Neural-network predictions (not calculations)

* Ti₂Nb₂InPd₅Au in P4/mbm: ML-r²SCAN cohesive energy of the solid 4.86 eV atom⁻¹
* CsInThCl₆ in P312: ML-r2SCAN+rVV10 shifted to the HSE06 gap refractive index at 589 nm (E ⊥ c) 1.76
* hexagonal MoTe₂(0001) deposited on AlAs(110), fit 2: ML-r2SCAN+rVV10 minimum atom–atom distance between film and substrate 3.66 Å
* CSr₂Fe₂N₃ in C2/c: ML-r2SCAN shifted to the HSE06 gap direct optical absorption onset E_onset at 1 μm⁻¹ 1.44 eV
* Sc3CaSb2 in Immm: ML-r2SCAN+rVV10 ρλ product along the least favorable axis 50.1 ×10⁻¹⁶ Ω m²
* V₁₂NiMn₃ in Pmmm: ML-r²SCAN DOS at EF 0.75 per eV per atom
* Co₂GaSn in P2₁/m: ML-r²SCAN width of the hyperbolic region 0.000 eV
* Bi2Pd3Rh3Au in F-43m: ML-r²SCAN absorption cross section per unit volume of a small sphere in water from 700 to 1350 nm 4.65 μm²/μm³